- C24H20Zn4O4 in #2: ML-r2SCAN+rVV10 electron effective mass 3.7 m0
- SrPbSiO5 in P63/mmc: ML-r2SCAN electron effective mass 0.46 m0
- Ti3SiNi12Ge2O24 in #33: ML-r2SCAN+U electron effective mass 5.7 m0
- Sr15Ga14SiO38 in I4/mcm: ML-r2SCAN electron effective mass 0.42 m0
- CsTlO in #12: ML-r2SCAN+rVV10 electron effective mass 0.45 m0
- SrPdSnSe2S2 in #125: ML-r2SCAN electron effective mass 0.54 m0
- RbTlCaCl4 in #107: ML-r2SCAN+rVV10 electron effective mass 0.94 m0
- VZnCrF9 in #15: ML-r2SCAN+U electron effective mass 12.4 m0
- CaMnGeO4 in #63: ML-r2SCAN+U electron effective mass 0.41 m0
- BaLu2CoO5 in Pnma: ML-r2SCAN+U electron effective mass 7.9 m0
- TlAlMnO4 in I23: ML-r2SCAN electron effective mass 0.54 m0
- RbLiNpBr6 in #163: ML-r2SCAN+U+rVV10 electron effective mass 41 m0
- Ra3CaPb2O6 in #164: ML-r2SCAN electron effective mass 0.70 m0
- Ti2V8O15 in C2/c: ML-r2SCAN+U electron effective mass 8.5 m0
- Pb2Cd3(SeO3)4I2 in #13: ML-r2SCAN electron effective mass 0.98 m0
- Rb8As3PtO9F11 in #1: ML-r2SCAN electron effective mass 16.7 m0
- CuGaO(AsO4) in Pnma: ML-r2SCAN+U electron effective mass 8.9 m0
- ordered Sr0.5Ca1.5VAsO6 in #146: ML-r2SCAN+U electron effective mass 7.1 m0
- RbBi(SeO3)Cl2 in #2: ML-r2SCAN electron effective mass 1.51 m0
- C10H12Cl2N2Si in #139: ML-r2SCAN+rVV10 electron effective mass 4.4 m0
- ordered K1.5Na0.5SeO4 in #24: ML-r2SCAN+rVV10 electron effective mass 0.60 m0
- Sr2ScAlO5 in #46: ML-r2SCAN electron effective mass 0.62 m0
- Ba2ScPuO6 in #225: ML-r2SCAN electron effective mass 20.3 m0
- Sr4CoNbO8 in #65: ML-r2SCAN+U electron effective mass 0.94 m0
- Sr2NAt in #166: ML-r2SCAN electron effective mass 0.43 m0
- K4LiGa3F14 in P4/nbm: ML-r2SCAN electron effective mass 0.63 m0
- NaGa(SO3)2 in #62: ML-r2SCAN electron effective mass 0.94 m0
- Mg3Ga2Cl8 in #12: ML-r2SCAN+rVV10 electron effective mass 1.07 m0
- LiSi2N3 in #36: ML-r2SCAN electron effective mass 0.68 m0
- AgC2N3 in P3121: ML-r2SCAN+rVV10 electron effective mass 0.96 m0
- AlMgON in #26: ML-r2SCAN electron effective mass 0.34 m0
- LaInS2 in #160: ML-r2SCAN electron effective mass 0.94 m0